None of the values below was calculated or measured; each is a machine-learned estimate of what the named method would yield. Some random noise has been added.

Based on estimated r²SCAN, the interface segregation energy (referenced to the dopant inside the semiconductor, negative if the best interface site attracts it) for a single fluorine interstitial where GdSi meets SiGe(110) (remark: an idealized interface) is estimated at -3.96 eV.
Within the estimated r²SCAN approximation, the segregation energy (best interface site versus semiconductor bulk, negative values favour pile-up) for a single manganese interstitial at the plane of contact between Zr0.6Tm0.4O1.54N0.17 and Si(100) (remark: an idealized interface; a learned potential made the glass) takes the value -3.1 eV.
In the case of germanium occupying one Si site at the Si(111) face beneath a layer of Au3Zn (remark: an idealized interface), the solute segregation energy (energy with the dopant at its preferred interface site less that with it in the semiconductor) from estimated r²SCAN is -0.1 eV.
Q: What is the estimated r²SCAN segregation energy (negative when the best interface site is more stable than a site inside the semiconductor) for the bismuth-on-Si substitution at the plane of contact between Y2In and Si(111) (remark: an idealized interface)? A: -1.7 eV.
System: a single oxygen interstitial where Ta0.8B0.2O2.3 meets Si3Ge(001) (remark: an idealized interface; a learned potential made the glass); functional: estimated r²SCAN; minimum segregation energy (interface minus semiconductor interior, at the most favourable site): -1.23 eV.
When the TaSi2 (CrSi2 type)/Ge(110) heterointerface hosting an extra ruthenium atom between lattice sites (remark: an idealized interface) is treated with estimated r²SCAN, the interfacial segregation energy (energy at the preferred interface site, taking the semiconductor interior as zero) is about -2.85 eV.
